Values estimated by a neural network for real and hypothetical materials.

* hexagonal molybdenum monocarbide (10-10)/tetragonal krypton difluoride (101) contact: ML-r²SCAN+rVV10 with HSE06 band edges (remark: this method failed a lab check) electron injection barrier 1.1 eV
* rhombohedral PtCoO2(01-12)/tetragonal Ba2OTe(001) contact: ML-r²SCAN+rVV10 with HSE06 band edges (remark: this method failed a lab check) electron injection barrier 1.2 eV
* orthorhombic scandium monogermanide (010)/cubic magnesium oxide (100) contact: ML-r²SCAN+rVV10 with HSE06 band edges (remark: this method failed a lab check) electron injection barrier 2.0 eV
* cubic triiron silicide (100)/monoclinic barium bismuthate (10-1) contact: ML-r²SCAN+rVV10 with HSE06 band edges (remark: this method failed a lab check) electron injection barrier -0.2 eV
* cubic ZrW2(110)/cubic yttrium nitride (100) contact: ML-r²SCAN+rVV10 with HSE06 band edges (remark: this method failed a lab check) electron injection barrier -0.3 eV
* Fm-3m NbC(100) on P42/mnm ZnSb2O6(101): ML-r²SCAN+rVV10 with HSE06 band edges (remark: this method failed a lab check) electron injection barrier -0.2 eV
* cubic silver(100)/tetragonal zinc silicon arsenide (100) contact: ML-r²SCAN+rVV10 with HSE06 band edges (remark: this method failed a lab check) electron injection barrier 1.2 eV
* R-3m B13C2(0001) on I222 Ag2BaSnSe4(100): ML-r²SCAN+rVV10 with HSE06 band edges (remark: this method failed a lab check) electron injection barrier 1.0 eV
* Fd-3m LuRh2(110) on C2/m In2Si2O7(110): ML-r²SCAN+rVV10 with HSE06 band edges (remark: this method failed a lab check) electron injection barrier 0.6 eV
* P-3m1 PtSe2(0001) on Pnma P2O5(100): ML-r²SCAN+rVV10 with HSE06 band edges (remark: this method failed a lab check) electron injection barrier 1.3 eV
* monoclinic Hf2Te(001)/hexagonal gallium nitride (0001)B contact, lattice match 3: ML-r²SCAN+rVV10 with HSE06 band edges (remark: this method failed a lab check) electron injection barrier 0.6 eV
* Fm-3m Al(111) on R-3m NaHF2(01-12): ML-r²SCAN+rVV10 with HSE06 band edges (remark: this method failed a lab check) electron injection barrier 2.4 eV